To the reader: each result here is what a machine-learned model estimates the named functional would give, not a calculation or measurement. Some random noise has been added.

Turning to the CuPd(110)-on-La2SiO5(-101) (X1 oxyorthosilicate structure) interface carrying F at a dose of 8.3e14 cm^-2 (remark: this method failed a lab check: a work of adhesion's change between two substrates), the surrogate r2SCAN+rVV10 interfacial work of separation amounts to 1.74 J/m².
At the surrogate r2SCAN level, the relaxed adhesion energy (work per area to split the interface, minimized over which surface keeps the impurity) for the Sn(100)/Sc-ended aluminium diboride-type ScB2(0001) interface after the addition of 10.8 atoms of N per square nanometre (remark: not checked against measurements) is about 2.06 J/m².
According to surrogate r2SCAN+rVV10, the relaxed film-substrate work of separation for the interface between In(101) and YAlO3(100) (orthorhombic perovskite structure) containing a sheet density of 5.3e14 S atoms per cm² (remark: this method failed a lab check: a work of adhesion's change between two substrates) equals 0.9 J/m².
Using surrogate HSE06, we find that the attachment energy (one extra neutral interstitial joining a neutral cluster, positive if bound) for an extra Zr atom between lattice sites bound to a cluster of four S substituted next to a vacancy in silicon is about 2.14 eV.
In this work, the segregation energy per atom (most stable interface position minus a position inside the semiconductor) for the Nb_i defect at the interface between In (body-centred tetragonal) and Si(111) (remark: an idealized interface) at the surrogate r2SCAN level is -1.07 eV.
Next is the W(110)/δ-MoN-type MoN(10-11) interface with a sheet density of 1.2e15 N atoms per cm² (remark: not checked against measurements), where surrogate r2SCAN puts the relaxed work of separation (cost per unit area of detaching the film, with the impurity on the more favourable face) at 2.2 J/m2.
Surrogate HSE06 | the dopant-decorated vacancy Ga4V in Si with the Mo_i defect attached (remark: all defects neutral) | binding energy of the added interstitial | 1.6 eV
